These calculated values have been blurred a little, so none is exact

{"compound": "GeO2", "space_group": "P42/mnm", "system": "interstitial Mn atom in charge state +3, rutile, unpaired electrons: 4", "method": "approximate r2SCAN", "migration enthalpy (along [0 0 1]) [eV]": 0.58}
{"compound": "ZnSe", "space_group": "F-43m", "system": "+2 state of vacancy-mediated S_Se (V_Se partner), zinc-blende", "method": "approximate r2SCAN", "hopping barrier for long-range diffusion (in all three dimensions) [eV]": 1.78}
{"compound": "diamond", "system": "substitutional Mg on the C sublattice", "method": "approximate HSE06", "+1/0 thermodynamic level (from VBM) [eV]": 1.32}
{"compound": "4H-silicon carbide", "system": "complex formed by a substitutional magnesium impurity at the silicon site and a substitutional vanadium impurity at the silicon site", "method": "approximate hybrid DFT (HSE06)", "pairing energy (Fermi energy at the conduction band edge, energy released on pairing) [eV]": -0.66}
{"compound": "zinc-blende CdTe", "system": "As in place of one Te atom", "method": "approximate HSE06", "remark": "the host may rearrange around As_Te(+1)", "transition level for +1/-1 relative to the VBM [eV]": 0.65}
{"compound": "silicon", "system": "As_Si substitutional defect as a nearest neighbour of substitutional As on the Si site", "method": "approximate HSE06", "transition level for +2/+1 relative to the VBM [eV]": 1.09}
{"compound": "periclase (MgO)", "system": "Al on the Mg site paired with Ti replacing a Mg atom", "method": "approximate HSE06", "transition level for +2/+1 relative to the VBM [eV]": 4.19}
{"compound": "HfZrO4", "space_group": "Pc", "system": "vacant Zr site beside Ta substituting for Hf, an ordered alloy", "method": "approximate HSE06", "remark": "some electrons of Ta_Hf–v_Zr(-7) may be the host's own; Ta_Hf–v_Zr(-7) may not be converged; Ta_Hf–v_Zr can rearrange into a lower defect; some electrons of Ta_Hf(-4) may be the host's own; v_Zr can rearrange into a lower defect", "binding energy (Fermi level at the conduction band's bottom) [eV]": -1.18}